orthorhombic CuAgIn (Ima2) / ML-DFT-r2SCAN / plasma frequency: 6.5 eV
tetragonal Ba4AgGa (P4/mmm) / ML-r2SCAN+rVV10 / plasma frequency: 2.7 eV
tetragonal Ba5PtGe2 (I4/mcm) / ML-DFT-r2SCAN / plasma frequency: 1.3 eV
Ba5Mg2Ga6Ag2Sn (R3m) / ML-DFT-r2SCAN / plasma frequency: 2.2 eV
tetragonal ScPt7Ge2 (I4/mmm) / ML-DFT-r2SCAN / plasma frequency: 4.1 eV
Y6Ge5Te (Cmcm) / ML-DFT-r2SCAN / plasma frequency: 2.6 eV
Ni6Mo3IrCN6 (I41md) / ML-DFT-r2SCAN / plasma energy in r2SCAN: 2.5 eV
Ti3In4Ga5IrPd (F-43m) / ML-DFT-r2SCAN / plasma frequency: 2.0 eV